amorphous Sn42H58 (density 1.827 g/cm³) by ML-r²SCAN (remark: a learned potential made the glass) => static k value 15
Mg4KSb3O12(10-11) surface in #146 by ML-r²SCAN => E_surf 1.2 J m⁻²
Mg3AgGe3Rh6 in #225 by ML-r²SCAN+rVV10 => ΔHf -0.6 eV atom⁻¹
Ag4RhMg5 in #123 by ML-HSE => predicted VBM–CBM gap 0.0 eV
BeCd3Br8 in #7 by ML-r²SCAN+U+rVV10 => effective mass of electrons 0.3 m_e
In3LiAs2O6 in #193 by ML-r²SCAN+rVV10 => predicted VBM–CBM gap 0.9 eV
Ca6ZnS7HCl in #31 by ML-r²SCAN => r2SCAN electronic dielectric constant 4.4
junction between K0.5Ag0.5TaO3 and AgTa0.25Nb0.75O3, coherently strained to (001)-oriented KTaO3 by an ML model of a dielectric-dependent hybrid + SOC (remark: this method failed a lab check) => VBO (K0.5Ag0.5TaO3 − AgTa0.25Nb0.75O3) -0.5 eV
Fr2LiCoC6N6(010) surface in #14, from the bulk band edges by ML-r²SCAN => IP 8.0 eV
tungsten disulfide monolayer/nickel(111) by ML-r²SCAN+rVV10 with HSE06 band edges (remark: this method failed a lab check) => electron barrier height 0.8 eV
NbTi4N5(31-2) surface in #12 by ML-r²SCAN => E_surf 1.5 J m⁻²
amorphous 40SnO2–31HfO2–29SiO2 (mol%) by ML-r²SCAN (remark: a learned potential made the glass) => static k value 12
BaRb2Te2 in Pnma, (001) surface, from the bulk band edges by ML-HSE => IP 3.8 eV
amorphous Ge32Se22Te46 by ML-r²SCAN+D3 (remark: a learned potential made the glass) => formation energy 0.0 eV atom⁻¹
BaZr3Ti5N10 in P63/mmc by ML-r²SCAN => predicted VBM–CBM gap 0.0 eV
Ga2AsP(001) with a nickel germanide overlayer by ML-r²SCAN with HSE06 band edges (remark: this method failed a lab check) => electron barrier height 1.1 eV
Nb2ZnSr6O12 in #12 by ML-HSE => high-frequency relative permittivity 3.9
Sc2Mn in #8 by ML-r²SCAN, from the Fermi surface => average plasma frequency 1.5 eV
TaBa3F10 in #63 by ML-r²SCAN => ΔHf -3.9 eV atom⁻¹
junction between In0.9375Al0.0625As and GaP0.125Sb0.875, coherently strained to (001)-oriented Si by ML-HSE06 + SOC (remark: this method failed a lab check) => VBO (In0.9375Al0.0625As − GaP0.125Sb0.875) -0.7 eV
I4/mmm Rb2CaH4(001)/P63/mmc silver aluminate (10-10) interface by ML-r²SCAN+rVV10 (remark: this method failed a lab check) => ideal work of separation (W_sep) 0.4 J m⁻²
Cu4Co2B7O16 in #69 by ML-r²SCAN+U and HSE06 => static k value 8
Nb3Y2Se5S4 in #26 by ML-r²SCAN+rVV10 => G 25 GPa
amorphous Nb57Bi43 oxide by ML-r²SCAN with HSE06's shift (remark: a learned potential made the glass; this method failed a lab check) => predicted optical band gap Eg from the Tauc plot 3.8 eV